Surrogate-model predictions

ML-estimated r2SCAN+rVV10 run on C2/m Sr2Ru3O10(100) with a P6_3/mmc Mg(0001) overlayer finished: work of separation (WoS) = 3.9 J/m²
ML-estimated r2SCAN+rVV10 run on Pm-3m ScPt3(110) with an Im-3m Nb(110) overlayer finished: work of separation (WoS) = 5.14 J/m²
ML-estimated r2SCAN+rVV10 run on P-4m2 CdZnTe2(100) [zincblende (110)] with a Pnnm Zr2Se(010) overlayer (remark: this method failed a lab check: work of separation) finished: work of separation (WoS) = 1.59 J/m²
ML-estimated r2SCAN+rVV10 run on film of Zn(0001) on BaWO4(101) (scheelite type) (remark: this method failed a lab check: a work of adhesion's change between two substrates) finished: interfacial cleavage energy = 0.36 J/m²
ML-estimated r2SCAN+rVV10 run on I4/mcm CuAl2(110) with a P4/mmm NbIr(101) overlayer finished: work of separation (WoS) = 3.95 J/m²
ML-estimated r2SCAN+rVV10 run on Pm-3m YbHg(111) on R-3m RbDyO2(0001) (remark: this method failed a lab check: work of separation) finished: work of separation (WoS) = 0.47 J/m²
ML-estimated r2SCAN+rVV10 run on Pnma ZrGe(110) with a Pm-3m Ba3SnO(100) overlayer finished: work of separation (WoS) = 1.63 J/m²
ML-estimated r2SCAN+rVV10 run on Fddd TiSi2(111) on P4/nmm LaOCl(001) (remark: this method failed a lab check: work of separation) finished: work of separation (WoS) = 0.27 J/m²
ML-estimated r2SCAN+rVV10 run on Pnma CaTiO3(010) with an Im-3m V(110) overlayer (remark: this method failed a lab check: work of separation) finished: work of separation (WoS) = 2.99 J/m²
ML-estimated r2SCAN+rVV10 run on Pnma LaScO3(100) with a P-3m1 Ta2C(0001) overlayer (remark: this method failed a lab check: work of separation) finished: work of separation (WoS) = 2.09 J/m²
ML-estimated r2SCAN+rVV10 run on R-3m CuGaO2(01-12) with a P6/mmm YB2(11-20) overlayer (remark: this method failed a lab check: work of separation) finished: work of separation (WoS) = 1.41 J/m²
ML-estimated r2SCAN+rVV10 run on Fm-3m Al(100) on P6322 SrTa4O11(10-12) (remark: this method failed a lab check: work of separation) finished: work of separation (WoS) = 1.36 J/m²
ML-estimated r2SCAN+rVV10 run on Cmc21 MoP2(111) on Pm-3m TlBr(110) (remark: this method failed a lab check: work of separation) finished: work of separation (WoS) = 0.6 J/m²
ML-estimated r2SCAN+rVV10 run on I4/mmm Na2HgO2(110) with a Fm-3m Ag(100) overlayer (remark: this method failed a lab check: work of separation) finished: work of separation (WoS) = 0.79 J/m²
ML-estimated r2SCAN+rVV10 run on I-42d AgGaSe2(110) with a P6_3/mmc Ru(0001) overlayer (remark: this method failed a lab check: work of separation) finished: work of separation (WoS) = 1.99 J/m²
ML-estimated r2SCAN+rVV10 run on C2/m Ga2O3(100) with a P6_3/mmc PdTe(10-10) overlayer (remark: this method failed a lab check: work of separation) finished: work of separation (WoS) = 0.33 J/m²
ML-estimated r2SCAN+rVV10 run on Fd-3m ZrMo2(111) with a P6/mmm MgB2(10-11) overlayer finished: work of separation (WoS) = 3.92 J/m²
ML-estimated r2SCAN+rVV10 run on I4/mmm KrF2(112) on P42/mnm GeO2(100) finished: work of separation (WoS) = 0.41 J/m²
ML-estimated r2SCAN+rVV10 run on Pnnm RuP2(010) with a Fd-3m MgAl2O4(111) overlayer finished: work of separation (WoS) = 1.54 J/m²
ML-estimated r2SCAN+rVV10 run on Pnma Rb2ZnCl4(001) with an I4/m Ti5Se4(100) overlayer (remark: this method failed a lab check: work of separation) finished: work of separation (WoS) = 0.49 J/m²
ML-estimated r2SCAN+rVV10 run on I222 Ag2BaSnS4(001) with a F-43m CdTe(110) overlayer finished: work of separation (WoS) = 0.34 J/m²
ML-estimated r2SCAN+rVV10 run on I-42m Ag2BaGeS4(100) with a Pmn2_1 Ag3PSe4(010) overlayer finished: work of separation (WoS) = 0.46 J/m²
ML-estimated r2SCAN+rVV10 run on P21/m ZrS3(001) on P63/mmc Li3P(0001) finished: work of separation (WoS) = 0.45 J/m²
ML-estimated r2SCAN+rVV10 run on P63mc ZnS(0001)B on R-3m Sb2Te3(0001) finished: work of separation (WoS) = 0.26 J/m²
ML-estimated r2SCAN+rVV10 run on film of NiAl(110) on SnO2(110) (rutile type) (remark: this method failed a lab check: a work of adhesion's change between two substrates) finished: interfacial cleavage energy = 1.76 J/m²
ML-estimated r2SCAN+rVV10 run on Im-3m Fe(110) with a Pbcn W2C(010) overlayer finished: work of separation (WoS) = 4.79 J/m²
ML-estimated r2SCAN+rVV10 run on Fm-3m Cu(110) with a P4/mmm TiAl(001) overlayer finished: work of separation (WoS) = 4.06 J/m²
ML-estimated r2SCAN+rVV10 run on R-3m NaInS2(10-11) on R-3c ZnCO3(10-14) finished: work of separation (WoS) = 0.39 J/m²
ML-estimated r2SCAN+rVV10 run on F-43m GaP(110) with a F-43m GaSb(110) overlayer finished: work of separation (WoS) = 0.81 J/m²
ML-estimated r2SCAN+rVV10 run on P6_3/mmc Co(0001) with a P6/mmm SrAg5(10-10) overlayer finished: work of separation (WoS) = 2.2 J/m²
ML-estimated r2SCAN+rVV10 run on I4_1/amd HfSiO4(100) with a Fm-3m HgPo(110) overlayer (remark: this method failed a lab check: work of separation) finished: work of separation (WoS) = 0.6 J/m²
ML-estimated r2SCAN+rVV10 run on Cmcm YSi(010) on Fm-3m Al(100) finished: work of separation (WoS) = 1.82 J/m²